At the ML-r2SCAN+rVV10 level, the (11-20) surface of BeGaAsTe (R3m) shows an ionization energy of 5.3 eV.